Output of a DFT surrogate

When calcium titanium oxide (Ca2TiO4) (Fd-3m) is calculated with ML-HSE, the predicted band gap Eg is 5.78 eV.